Rough figures, taken from calculations and perturbed at random

Calculations on La substituting for Hf next to Mg substituting for Hf (La_Hf–Mg_Hf) in HfO2 [Pca21] with approximate HSE06 yield a complex binding energy for n-type limit, E_F = E_c (positive means attraction) of -0.27 eV. With approximate HSE06, we obtain for Ga substituting for Al next to N substituting for O (Ga_Al–N_O) in theta-Al2O3 a complex binding energy for (Ga_Al-N_O)• formed from Ga_Al× + N_O• (positive means attraction) of 0.25 eV. Calculations on vanadium substituting for Si next to interstitial F in 4H-SiC with approximate HSE06 yield a complex binding energy for (vanadium_Si-F_i)• formed from vanadium_Si× + F_i• (positive means attraction) of 1.25 eV. Calculations on Cl diffusing interstitially in AlN (-1 charge state) with approximate HSE06 (remark: r2SCAN's barrier changed by +0.32 eV from the smaller supercell to the larger, so it may not be converged in the cell's size) yield an E_m in the (0 0 1) plane of 0.89 eV. With approximate HSE06, we obtain for Al on Zr's site next to Sr on Zr's site in monoclinic ZrO2 [P21/c] (remark: the host may rearrange around Al_Zr–Sr_Zr(0); the host may rearrange around Al_Zr–Sr_Zr(-1)) an E(0/−1) - E_VBM of 0.4 eV. Calculations on S at a substitutional site next to Te at a substitutional site (S_Si–Te_Si) in Si with approximate HSE06 yield a complex binding energy for (S_Si-Te_Si)× formed from S_Si× + Te_Si× (positive means attraction) of 1.5 eV.